Output of a DFT surrogate for materials that may not exist (not simulated directly):

- SrSnO3/Ba0.5Sr0.5HfO3 on Ba0.5Sr0.5ZrO3(001): an ML model of a dielectric-dependent hybrid+SOC (remark: this method failed a lab check) electron barrier from the first layer into the second 2.20 eV
- β-Al0.5In0.25Ga1.25O3/β-Al1.25In0.5Ga0.25O3 on β-Ga2O3(001): an ML model of a dielectric-dependent hybrid+SOC (remark: this method failed a lab check) electron barrier from the first layer into the second 0.24 eV
- interface of SrₓPb₁₋ₓTiO₃ (x = 0.5) with potassium niobate grown on BaTiO₃(001): an ML model of a dielectric-dependent hybrid+SOC (remark: this method failed a lab check) electron barrier from the first layer into the second -0.61 eV
- interface of lanthanum scandate with potassium tantalate grown on LaAl₀.₇₅Y₀.₂₅O₃(001): an ML model of a dielectric-dependent hybrid+SOC (remark: this method failed a lab check) electron barrier from the first layer into the second -2.61 eV
- interface of β-(AlₓGa₁₋ₓ)₂O₃ (x = 0.375) with β-Al₁.₂₅In₀.₂₅Ga₀.₅O₃ grown on β-Al₀.₅Ga₁.₅O₃(010): an ML model of a dielectric-dependent hybrid+SOC (remark: this method failed a lab check) electron barrier from the first layer into the second -0.07 eV
- interface of KₓNa₁₋ₓNbO₃ (x = 0.5) with calcium metagermanate grown on PbSnO₃(001): an ML model of a dielectric-dependent hybrid+SOC (remark: this method failed a lab check) electron barrier from the first layer into the second 0.07 eV
- interface of lead titanate with BaₓPb₁₋ₓHfO₃ (x = 0.5) grown on KTa₀.₅Sb₀.₅O₃(001): an ML model of a dielectric-dependent hybrid+SOC (remark: this method failed a lab check) electron barrier from the first layer into the second 1.08 eV
- interface of La₀.₅Y₀.₅Al₀.₅Ga₀.₅O₃ with calcium stannate grown on KTaO₃(001): an ML model of a dielectric-dependent hybrid+SOC (remark: this method failed a lab check) electron barrier from the first layer into the second -2.32 eV